{"formula": "TaN(100)/monolayer MoSi2N4 contact", "xc": "ML-r2SCAN+rVV10 with HSE06 band edges", "remark": "this method failed a lab check", "electron barrier height [eV]": -0.15}
{"formula": "Cr(110)/monolayer Bi2Se3 contact", "xc": "ML-r2SCAN+rVV10 with HSE06 band edges", "remark": "this method failed a lab check", "electron barrier height [eV]": -0.47}
{"formula": "AuIn2(111)/monolayer BiOBr contact", "xc": "ML-r2SCAN+rVV10 with HSE06 band edges", "remark": "this method failed a lab check", "electron barrier height [eV]": -0.41}
{"formula": "monolayer HfS2 on TiSe2", "xc": "ML-r2SCAN+rVV10 with HSE06 band edges", "remark": "this method failed a lab check", "electron barrier height [eV]": 0.58}
{"formula": "Mg(0001)/monolayer GeS contact", "xc": "ML-r2SCAN+rVV10 with HSE06 band edges", "remark": "this method failed a lab check", "electron barrier height [eV]": 0.69}
{"formula": "Pd(100)/monolayer ZrS3 contact", "xc": "ML-r2SCAN+rVV10 with HSE06 band edges", "remark": "this method failed a lab check", "electron barrier height [eV]": 0.46}
{"formula": "Cd(10-10)/monolayer ZrNCl contact", "xc": "ML-r2SCAN+rVV10 with HSE06 band edges", "remark": "this method failed a lab check", "electron barrier height [eV]": 0.16}
{"formula": "VN(100)/monolayer SnO contact", "xc": "ML-r2SCAN+rVV10 with HSE06 band edges", "remark": "this method failed a lab check", "electron barrier height [eV]": 1.45}
{"formula": "Ir(111)/monolayer ZrSe2 contact", "xc": "ML-r2SCAN+rVV10 with HSE06 band edges", "remark": "this method failed a lab check", "electron barrier height [eV]": 0.47}
{"formula": "monolayer MoTe2 on NbC(100)", "xc": "ML-r2SCAN+rVV10 with HSE06 band edges", "remark": "this method failed a lab check", "electron barrier height [eV]": 0.25}
{"formula": "HfSiS/monolayer WSe2 contact", "xc": "ML-r2SCAN+rVV10 with HSE06 band edges", "remark": "this method failed a lab check", "electron barrier height [eV]": 1.27}
{"formula": "Cu(111)/monolayer MoS2 contact", "xc": "ML-r2SCAN+rVV10 with HSE06 band edges", "remark": "this method failed a lab check", "electron barrier height [eV]": 0.50}
{"formula": "monolayer MoSSe (Se side down) on NbS2", "xc": "ML-r2SCAN+rVV10 with HSE06 band edges", "remark": "this method failed a lab check", "electron barrier height [eV]": 1.84}
{"formula": "Ag(111)/monolayer BiOI contact", "xc": "ML-r2SCAN+rVV10 with HSE06 band edges", "remark": "this method failed a lab check", "electron barrier height [eV]": -0.57}
{"formula": "Ir(100)/monolayer ZrNCl contact", "xc": "ML-r2SCAN+rVV10 with HSE06 band edges", "remark": "this method failed a lab check", "electron barrier height [eV]": 0.47}
{"formula": "Rh(100)/monolayer GaTe contact", "xc": "ML-r2SCAN+rVV10 with HSE06 band edges", "remark": "this method failed a lab check", "electron barrier height [eV]": 0.90}
{"formula": "Al(110)/monolayer SnSe contact", "xc": "ML-r2SCAN+rVV10 with HSE06 band edges", "remark": "this method failed a lab check", "electron barrier height [eV]": 0.58}
{"formula": "monolayer PtSe2 on As(0001)", "xc": "ML-r2SCAN+rVV10 with HSE06 band edges", "remark": "this method failed a lab check", "electron barrier height [eV]": 0.42}
{"formula": "VTe2/monolayer ZrS3 contact", "xc": "ML-r2SCAN+rVV10 with HSE06 band edges", "remark": "this method failed a lab check", "electron barrier height [eV]": 0.27}
{"formula": "Pd(111)/monolayer GaSe contact", "xc": "ML-r2SCAN+rVV10 with HSE06 band edges", "remark": "this method failed a lab check", "electron barrier height [eV]": 1.23}
{"formula": "monolayer SnSe2 on Co(10-10)", "xc": "ML-r2SCAN+rVV10 with HSE06 band edges", "remark": "this method failed a lab check", "electron barrier height [eV]": 0.33}
{"formula": "Pd(100)/monolayer SnO contact", "xc": "ML-r2SCAN+rVV10 with HSE06 band edges", "remark": "this method failed a lab check", "electron barrier height [eV]": 2.08}
{"formula": "Td-WTe2/monolayer WSi2N4 contact", "xc": "ML-r2SCAN+rVV10 with HSE06 band edges", "remark": "this method failed a lab check", "electron barrier height [eV]": 1.58}
{"formula": "ZrSiSe/monolayer MoS2 contact", "xc": "ML-r2SCAN+rVV10 with HSE06 band edges", "remark": "this method failed a lab check", "electron barrier height [eV]": 0.81}